ML-r2SCAN+rVV10 predicts that the H_N–N_H double antisite in K(NH3)2Br in C2/c (charge: 0) has a defect formation energy E_form of a closely spaced antisite pair of 1.69 eV.
ML-r2SCAN+rVV10 gives the Ca_Zn–Zn_Ca double antisite in Zn3CaTe4 in P-43m (charge: 0) a defect formation energy E_form of a closely spaced antisite pair of 0.88 eV.
ML-r2SCAN gives Rh and Cu on each other's sites in Rh14CuZn in P4/mmm (charge: 0) a defect formation energy E_form of a closely spaced antisite pair of -0.14 eV.
ML-r2SCAN gives the Ge_Pd–Pd_Ge double antisite in Pd3Ge2 in Cmcm (charge: 0) a defect formation energy E_form of a closely spaced antisite pair of 1.63 eV.
ML-r2SCAN gives In and Ga on each other's sites in Sr4In3Ga in Pmm2 (charge: 0) a defect formation energy E_form of a closely spaced antisite pair of 0.07 eV.
ML-r2SCAN predicts that the Ca_Cu–Cu_Ca double antisite in CaCu4P2 in P42/mnm (charge: 0) has a defect formation energy E_form of a closely spaced antisite pair of 3.65 eV.
ML-r2SCAN predicts that the Pt_Zn–Zn_Pt double antisite in Y4HfZn2PtO12 in P-1 (charge: 0) has a defect formation energy E_form of a closely spaced antisite pair of 1.22 eV.
ML-r2SCAN predicts that the Ir_Si–Si_Ir double antisite in Co2SiIrTe4 in R-3m (charge: 0) has a defect formation energy E_form of a closely spaced antisite pair of 2.00 eV.
ML-r2SCAN gives the In_Ta–Ta_In double antisite in Ca2InTaO6 in Fm-3m (charge: 0) a defect formation energy E_form of a closely spaced antisite pair of 0.87 eV.
ML-r2SCAN predicts that the In_Zr–Zr_In double antisite in Zr3InN in Pm-3m (charge: 0) has a defect formation energy E_form of a closely spaced antisite pair of 2.52 eV.
ML-r2SCAN gives Sr and Ag on each other's sites in SrYAgS3 in Cmcm (charge: 0) a defect formation energy E_form of a closely spaced antisite pair of 3.61 eV.
ML-r2SCAN predicts that the Br_N–N_Br double antisite in MoNBr2 in Ama2 (charge: 0) has a defect formation energy E_form of a closely spaced antisite pair of 4.15 eV.
ML-r2SCAN gives paired Ag-on-V and V-on-Ag antisites in VAg4 in I4/m (charge: 0) a defect formation energy E_form of a closely spaced antisite pair of 0.13 eV.
ML-r2SCAN+rVV10 gives the Hg_Mg–Mg_Hg double antisite in ordered Hg0.8Mg0.2O in R3m (charge: 0) a defect formation energy E_form of a closely spaced antisite pair of 0.01 eV.
ML-r2SCAN+rVV10 gives the Cd_Ca–Ca_Cd double antisite in CaCd3Se4 in P-43m (charge: 0) a defect formation energy E_form of a closely spaced antisite pair of -0.12 eV.
ML-r2SCAN predicts that the Nb_Ba–Ba_Nb double antisite in BaNb2O4 in Pbcm (charge: 0) has a defect formation energy E_form of a closely spaced antisite pair of 8.15 eV.
ML-r2SCAN gives the O_In–In_O double antisite in Y4In2O in I4/mmm (charge: 0) a defect formation energy E_form of a closely spaced antisite pair of 3.44 eV.
ML-r2SCAN predicts that the Y_Ta–Ta_Y double antisite in double perovskite strontium yttrium tantalate (charge: 0) has a defect formation energy E_form of a closely spaced antisite pair of 1.59 eV.
ML-r2SCAN gives the Cu_Al–Al_Cu double antisite in CuAl3O6 in R-3 (charge: 0) a defect formation energy E_form of a closely spaced antisite pair of 0.94 eV.
ML-r2SCAN gives the Zr_Pd–Pd_Zr double antisite in Zr3Pd in Pm-3n (charge: 0) a defect formation energy E_form of a closely spaced antisite pair of 1.13 eV.
ML-r2SCAN predicts that Cu and V on each other's sites in Cu3V4Se8 in Cm (charge: 0) has a defect formation energy E_form of a closely spaced antisite pair of 0.84 eV.
ML-r2SCAN gives Si and Ga on each other's sites in Ga2Si3O9 in P-1 (charge: 0) a defect formation energy E_form of a closely spaced antisite pair of 1.48 eV.
ML-r2SCAN gives the As_Ni–Ni_As double antisite in BaNi2As2 in I4/mmm (charge: 0) a defect formation energy E_form of a closely spaced antisite pair of 2.90 eV.
ML-r2SCAN gives La and Y on each other's sites in LaYTa2O8 in C2 (charge: 0) a defect formation energy E_form of a closely spaced antisite pair of 0.20 eV.